Rough figures, taken from calculations and perturbed at random.

Next is the Al$_{x}$Ga$_{1-x}$Sb (x = 0.3125)/In$_{x}$Ga$_{1-x}$As (x = 0.9375) heterojunction, coherently strained to (001)-oriented In$_{0.9375}$Ga$_{0.0625}$As, where approximate HSE06 with spin–orbit coupling puts the valence band discontinuity ΔE$_{v}$ (positive if higher in the first layer) at about 0.6 eV.
We report the approximate HSE06 with spin–orbit coupling valence band discontinuity ΔE$_{v}$ (positive if higher in the first layer) for the Zn$_{0.5}$Cd$_{0.0625}$Mg$_{0.4375}$S$_{0.25}$Se$_{0.75}$/Zn$_{0.3125}$Mg$_{0.6875}$S$_{0.5}$Se$_{0.5}$ heterojunction, coherently strained to (001)-oriented ZnSe as about 0.3 eV.
Approximate HSE06 with spin–orbit coupling valence band discontinuity ΔE$_{v}$ (positive if higher in the first layer) for the Cd$_{0.9375}$Mg$_{0.0625}$S$_{0.5625}$Te$_{0.4375}$/InAs heterojunction, coherently strained to (110)-oriented InAs: about -0.60 eV.
As for the AlAs$_{1-x}$Sb$_{x}$ (x = 0.5)/In$_{0.5}$Al$_{0.375}$Ga$_{0.125}$As heterojunction, coherently strained to (001)-oriented InP, the valence band discontinuity ΔE$_{v}$ (positive if higher in the first layer) with approximate HSE06 with spin–orbit coupling comes out at 0.21 eV.
Q: What is the approximate HSE06 with spin–orbit coupling valence band discontinuity ΔE$_{v}$ (positive if higher in the first layer) for the GaN/Al$_{x}$Ga$_{1-x}$N (x = 0.25) heterojunction, coherently strained to (0001)-oriented ZnO (remark: this method failed a lab check: barrier for holes)? A: about 0.15 eV.
Going by approximate HSE06 with spin–orbit coupling, the valence band discontinuity ΔE$_{v}$ (positive if higher in the first layer) for the Al$_{x}$Ga$_{1-x}$As (x = 0.4375)/Al$_{x}$Ga$_{1-x}$As (x = 0.3125) heterojunction, coherently strained to (001)-oriented GaAs should be about 0.09 eV.
We consider the SrHfO$_{3}$/LaScO$_{3}$ heterojunction, coherently strained to (001)-oriented SrHfO$_{3}$, for which the approximate dielectric-dependent hybrid with spin–orbit coupling valence band discontinuity ΔE$_{v}$ (positive if higher in the first layer) is about -0.58 eV.
Estimated valence band discontinuity ΔE$_{v}$ (positive if higher in the first layer) for the KTaO$_{3}$/NaSbO$_{3}$ heterojunction, coherently strained to (001)-oriented Ba$_{0.5}$Pb$_{0.5}$Ti$_{0.25}$Ge$_{0.75}$O$_{3}$ (approximate dielectric-dependent hybrid with spin–orbit coupling): 0.5 eV.
The approximate HSE06 with spin–orbit coupling data give the valence band discontinuity ΔE$_{v}$ (positive if higher in the first layer) for ZnS0.3125Se0.6875/Cd0.125Mg0.875S on Zn0.625Cd0.375S(001) as 1.16 eV.
